Estimates for ideal, clean interfaces

Calculations on a Rh(111) coating on MnP-structured NiSi(210) with ML-r2SCAN+rVV10 (remark: this method has passed no lab check, and failed one on pairs that react) yield a work of separation W_sep of 4.2 J/m2.